Estimated by a model fitted to DFT

Ti₂Se(010) (Pnnm) on TaAs(101) (I4₁md) | ML-estimated r2SCAN+rVV10 | work of separation: 3.5 J/m²
Cmcm ZrGe2(010) on Fm-3m ScB12(100) | ML-estimated r2SCAN+rVV10 | work of separation: 3.3 J/m²
Rb₂HgO₂(101) (I4/mmm) on SnS₂(0001) (P3̄m1) | ML-estimated r2SCAN+rVV10 | work of separation: 0.2 J/m²
DyH₂(110) (Fm3̄m) on Ni₂Si(001) (Pnma) | ML-estimated r2SCAN+rVV10 | work of separation: 3 J/m²